# Output of a DFT surrogate for real and hypothetical materials

Q: What does ML-r²SCAN give for Br solute in Pd at 650 K?
A: The free energy of segregation to grain boundaries is -0.75 eV.

Task: estimate the ML-r2SCAN+rVV10 with HSE06 band edges result for an orthorhombic YGe(001)/orthorhombic MgTi2O5(001) stack (remark: this method failed a lab check).
Answer: electron barrier 0.51 eV

Q: What does ML-r2SCAN+rVV10 with HSE06 band edges give for tetragonal Cu2ZnGeS4(001)/cubic SrCl2(110)?
A: The valence offset (film less substrate) is 2.66 eV.

Q: What does ML-r2SCAN+rVV10, quasi-harmonic to first order give for tetragonal MgZn2Cd4CoS8 in I-4, No. 82?
A: The mean linear thermal expansion at 300 K by r2SCAN is 4.8 10⁻⁶/K.